Bi₂PtY (P4/nmm)
functional: ML-r²SCAN
max. plasma freq.: 5.4 eV

Mo₁₅Si₄Tc₄ (Fmm2)
functional: ML-r²SCAN
max. plasma freq.: 4.7 eV

Y2La3Pb4 (P21/c)
functional: ML-r²SCAN
max. plasma freq.: 1.3 eV

CaRh₂V (P4/mmm)
functional: ML-r²SCAN
max. plasma freq.: 3.7 eV

AuCoN₂Pd₂ (Pmmm)
functional: ML-r²SCAN
max. plasma freq.: 3.5 eV

Pd₄Sn₃Sr₂Zn (P4̄m2)
functional: ML-r²SCAN
max. plasma freq.: 5.1 eV

CuPtAsO6 (P-31c)
functional: ML-r²SCAN
max. plasma freq.: 1.3 eV

InNi₂Sr (R3m)
functional: ML-r²SCAN
max. plasma freq.: 5.3 eV

yttrium trialuminide (YAl₃) (Cmcm)
functional: ML-r²SCAN
max. plasma freq.: 4.7 eV

Cr₃HfIr₃ScTe₁₂ (Pm)
functional: ML-r²SCAN
max. plasma freq.: 2.0 eV

Ir₃PdTe₈ (C2/m)
functional: ML-r²SCAN+rVV10
max. plasma freq.: 4.8 eV

Ga₂Pd₈Se (P4/mmm)
functional: ML-r²SCAN
max. plasma freq.: 2.8 eV

Ag₃Gd₂LuSn₃ (P6̄2m)
functional: ML-r²SCAN
max. plasma freq.: 2.0 eV

MoPt₄Sn₃Y₂ (P4̄m2)
functional: ML-r²SCAN
max. plasma freq.: 2.7 eV

HgBi2As4Ir3Au2 (Pmm2)
functional: ML-r²SCAN+rVV10
max. plasma freq.: 3.9 eV

B₃BiW (P3̄m1)
functional: ML-r²SCAN
max. plasma freq.: 6.0 eV

CaIn₂La (P2₁/m)
functional: ML-r²SCAN
max. plasma freq.: 2.7 eV

Al₈Ca₁₂FePd₆ (C2/m)
functional: ML-r²SCAN
max. plasma freq.: 3.1 eV

InLa₂Pt₉ (P4₂/nmc)
functional: ML-r²SCAN
max. plasma freq.: 3.6 eV

Fe5Ge3 (I4/mcm)
functional: ML-r²SCAN
max. plasma freq.: 2.6 eV

In₂Sn (C2/m)
functional: ML-r²SCAN
max. plasma freq.: 8.6 eV

CuHf₄Ti (P4/mmm)
functional: ML-r²SCAN
max. plasma freq.: 3.2 eV

Ca₂Ni₂Pt (C2/m)
functional: ML-r²SCAN
max. plasma freq.: 3.3 eV

CdO₆Rh₂Zn₇ (I222)
functional: ML-r²SCAN
max. plasma freq.: 2.5 eV